formula, symmetry, case, theory, remark, result
"SrSnO3/Ba0.5Pb0.5Sn0.25Ti0.75O3 interface, (001) orientation, at the in-plane lattice constant of LaScO3", -, -, an ML model of a dielectric-dependent hybrid + SOC, this method failed a lab check, conduction band offset E_c(Ba0.5Pb0.5Sn0.25Ti0.75O3) − E_c(SrSnO3) -0.27 eV
Ca2Al2Te2S3, P-3m1, (0001) surface, ML-DFT (r2SCAN), -, ionization potential 5.71 eV
K2As2O6, Immm, -, ML-r2SCAN and r2SCAN+rVV10, -, ε_s 6.22
Li2PdI4, I4/mmm, -, ML-r2SCAN+rVV10, -, effective mass of a hole (m*_h) 1.21 m_0